Q: What does ML-r2SCAN+rVV10 give for LiRh12Sn16Zn (space group Fm-3m, no. 225)?
A: The energy of formation is -0.41 eV/atom.

Q: What does ML-r²SCAN give for Na2O6TaW (space group R-3, no. 148)?
A: The bulk modulus is 176 GPa.

Q: What does ML-r²SCAN give for the (101) surface of ZrTa5C2 (space group C2)?
A: The surface energy is 2.74 J/m2.

Task: estimate the ML-r²SCAN result for Na3Tl3SnO8 (space group R-3m).
Answer: bulk modulus 81 GPa

Q: What does ML-r²SCAN give for the (20-3) surface of Nb2PtSi2 (space group C2/m)?
A: The work function is 4.46 eV.

Task: estimate the ML-r2SCAN and r2SCAN+rVV10 result for SrBi2O4 (space group P63mc).
Answer: electronic permittivity 4.63

Q: What does ML-r²SCAN give for the (31-2) facet of Ag4P2S7 (space group C2/c, no. 15)?
A: The surface energy is 0.22 J/m2.

Task: estimate the ML-r²SCAN result for the W host with B solute at T = 900 K.
Answer: free energy of segregation to grain boundaries -3.38 eV

Q: What does ML-r²SCAN give for Ga2InMg (space group Pmmn, no. 59)?
A: The bulk modulus is 53 GPa.

Q: What does ML-GGA-PBEsol give for the (0001) surface of Cs2Zn3 (space group P-3m1)?
A: The surface energy is 0.10 J/m2.

Q: What does ML-r2SCAN with HSE06 band edges give for the S vacancy in Bi3S6Te (space group P-1, no. 2) (growth conditions most conducive to defect formation) (remark: further charges may be stable)?
A: The formation energy with Fermi level in mid gap is 0.47 eV.

Q: What does ML-r2SCAN+rVV10 give for BaCdCeTe3 (space group Cmcm, no. 63) (remark: without LO-TO splitting)?
A: The top optical phonon is 152 cm-1.

Task: estimate the ML-r²SCAN result for Nb2Au2Pd7Pb5S4 (space group P3m1).
Answer: energy of formation -0.47 eV/atom

Q: What does ML-r2SCAN and PBEsol+U give for La2Mn2O3S2 (space group I4/mmm, no. 139)?
A: The static permittivity is 31.6.

Task: estimate the ML-r2SCAN+rVV10 result for Rb7Cs5O6 (space group Amm2).
Answer: hole mass 4.2 m_e

Q: What does ML-DFT-LDA give for the (100) facet of BiTi2Zn (space group P42/mmc, no. 131)?
A: The surface energy is 1.34 J/m2.